Neural-network predictions for materials that may not exist (not calculations)

Calculations on Cu2YSi2 (I4/mmm, No. 139) with ML-r2SCAN yield an interband ε2 (0.5 eV) of 14.7.
Calculations on Nb6Sr2OP (R-3m, No. 166) with ML-r2SCAN yield a density of 6.36 g/cm³.